These calculated values have been blurred a little, so none is exact

Within approximate HSE06, the Ga_Hf substitutional defect with the O vacancy as its nearest neighbour in HfZrO4 (Pc) (an ordered alloy) is found to have a transition level for +2/+1 relative to the VBM of 0.49 eV. The Al_Hf-Mg_Hf complex in polar orthorhombic HfO2 was studied in approximate HSE06 (remark: the host may rearrange around Al_Hf–Mg_Hf(0); the host may rearrange around Al_Hf–Mg_Hf(-1)), where its transition level above valence band (0/-1) equals 1.22 eV. Within approximate HSE06, Hf on Ge's site next to a vacancy of Ge in quartz-type GeO2 (remark: Hf_Ge–v_Ge(-2) can rearrange into a lower defect) is found to have a -1/-2 level, VBM-referenced of 4.53 eV. Titanium on the silicon site beside germanium replacing a silicon atom in 4H-SiC was studied in approximate HSE06, where its ε(0/-1) − E_V equals 3.25 eV. F on O's site next to interstitial H in cubic Sc2O3 was studied in approximate HSE06, where its +2/0 charge-state transition energy above the VBM equals 3.5 eV. Within approximate HSE06, the first-neighbour pair formed by the Ga monovacancy and Ca occupying one Ga site in wurtzite GaN (P63mc) (remark: the host may rearrange around Ca_Ga–v_Ga(0); the host may rearrange around Ca_Ga–v_Ga(-1); Ca_Ga–v_Ga can rearrange into a lower defect) is found to have a ε(0/-1) − E_V of 1.18 eV. The Ge_Y-O_i pair in cubic Y2O3 was studied in approximate HSE06 (remark: Ge_Y–O_i(-1) is lower with its parts further apart), where its (-1/-3) level measured from the valence band maximum equals 3.98 eV. Within approximate HSE06, the Ga_Sn-Ga_Sn complex in tetragonal rutile SnO2 is found to have a (-1/-2) level measured from the valence band maximum of 1.71 eV. Mg replacing a Zn atom next to N substituting for O in InGaZnO4 (P2/m) (an ordered alloy) was studied in approximate HSE06 (remark: Mg_Zn–N_O(+5) has rearranged away from the named sites; Mg_Zn–N_O(+5) may not be converged; Mg_Zn–N_O(+4) has rearranged away from the named sites; Mg_Zn–N_O(+4) may not be converged), where its +5/+4 thermodynamic level (from VBM) equals 0.58 eV. Within approximate HSE06, C on N's site next to Ti on Si's site in β-Si3N4 is found to have a (0/-1) level measured from the valence band maximum of 1.53 eV. A B_Mg substitution next to a Ti atom occupying a Mg site in periclase (MgO) was studied in approximate HSE06 (remark: B_Mg–Ti_Mg can rearrange into a lower defect), where its +1/0 thermodynamic level (from VBM) equals 6.21 eV. Within approximate HSE06, the C_S-O_S pair in bulk 2H-WS2 (remark: C_S–O_S(-1) has its parts in two layers) is found to have a thermodynamic charge transition level (-1/-2) from the valence band of 1.21 eV.